ML-r2SCAN+rVV10 predicts that Ru2InMg in P4/mmm has a ΔH$_{f}$ of 0.0 eV per atom.
ML-r2SCAN on a learned potential's paths gives migration of the C vacancy in dititanium carbide (Ti$_{2}$C) in P4$_{2}$/mnm (path: the easiest) a migration energy of 3.4 eV.
ML-r2SCAN+rVV10 gives Fm-3m CeO2(111) on R-3c AlF3(01-12) (remark: this method failed a lab check) a work of separation of 0.8 J/m².
ML-DFT (r2SCAN) predicts that the (010) surface of InGa5N4 in C2/m has a surface energy γ of 0.9 J/m².
ML-hybrid DFT (HSE06) gives substitutional Cl on the S site ($\mathrm{Cl_{S}}$) in HfP$_{2}$S$_{6}$ in Fdd2 (remark: further charges may be stable) a trap level E$_{t}$ − E$_{v}$ (0/−) of 1.8 eV.
ML-DFT (r2SCAN) gives amorphous SiO$_{2}$/HfO$_{2}$ with a mixed-oxide dipole layer (50% Au, 50% Gd, 10.9×10¹⁴ cations/cm²) (remark: a learned potential made the glass; this method failed a lab check; the HfO2 is largely crystalline) a V$_{th}$ shift of -0.61 V.
ML-RPBE gives the (010) surface of Mo3SiN in Cmcm an E$_{ads}$(O) from RPBE of -0.7 eV.
ML-r2SCAN+rVV10 with HSE06 band edges predicts that a CdF$_{2}$(110)/cubic ZrO$_{2}$(110) heterostructure has a valence band offset (CdF$_{2}$ relative to ZrO$_{2}$) of -2.3 eV.
ML-r2SCAN with HSE06 band edges predicts that a ZrNi contact on Si(111) (remark: this method failed a lab check) has an E$_{c}$ − E$_{F}$ at the interface of 0.4 eV.
ML-r2SCAN+rVV10 predicts that amorphous La37Ti35Hf28 oxide (remark: a learned potential made the glass) has a mass density ρ$_{m}$ of 6.4 g/cm^3.
ML-DFT (r2SCAN) gives NiRhSiTa in P4mm a plasma energy of 3.8 eV.
ML-DFT (r2SCAN) predicts that the (10$\bar{1}$1) surface of Ga$_{3}$Nb$_{2}$Ru in P6$_{3}$/mmc has a WF of 4.3 eV.
ML-hybrid DFT (HSE06) gives Ba$_{2}$HfTaTe$_{6}$ in R$\bar{3}$m an estimated VBM–CBM gap of 0.0 eV.
ML-DFT (r2SCAN) predicts that AuGa on InGaP2(001) has an interface energy E$_{int}$ of 0.6 J/m².
ML-DFT (r2SCAN) gives Cl$_{6}$Nd$_{3}$O$_{4}$Ta in P6$_{3}$/m a ΔH$_{f}$ of -3.1 eV per atom.
ML-DFT (r2SCAN) predicts that crystalline W3AlN4 on amorphous HfSiO4 (remark: a learned potential made the glass) has an unrelaxed W$_{ad}$ of 1.3 J/m².
ML-r2SCAN+rVV10 gives Cu$_{2}$PtS$_{5}$ in P$\bar{4}$2$_{1}$m an estimated VBM–CBM gap of 0.0 eV.
ML-DFT (r2SCAN) gives CaMg4S5 in C2/m a static relative permittivity of 15.
ML-hybrid DFT (HSE06) predicts that C6H12Br2TiN4O2 in P21/c has an estimated VBM–CBM gap of 3.2 eV.
ML-r2SCAN+rVV10 gives Pb(111) on Y2SiO5(−111) (X2 oxyorthosilicate structure) (remark: this method failed a lab check) a work of separation of 0.6 J/m².
ML-r2SCAN+rVV10 with HSE06 band edges predicts that a Rh$_{2}$O$_{3}$(001)/MoSe$_{2}$(0001) heterostructure has a valence band offset (Rh$_{2}$O$_{3}$ relative to MoSe$_{2}$) of -1.1 eV.
ML-r2SCAN+rVV10 gives amorphous Ta$_{2}$O$_{5}$-SiO$_{2}$-HfO$_{2}$-Nb$_{2}$O$_{5}$ (molar ratio 30.2:55:10.7:4) (remark: a learned potential made the glass) a mass density ρ$_{m}$ of 5.2 g/cm^3.
ML-r2SCAN+rVV10 with HSE06 band edges predicts that monolayer phosphorene on TiSe2 (remark: this method failed a lab check) has an E$_{c}$ − E$_{F}$ at the interface of 1.3 eV.
ML-r2SCAN+rVV10 with HSE06 band edges predicts that a SiS$_{2}$(110)/SrGd$_{2}$O$_{4}$(001) heterostructure (remark: 4f levels left out) has a valence band offset (SiS$_{2}$ relative to SrGd$_{2}$O$_{4}$) of -0.9 eV.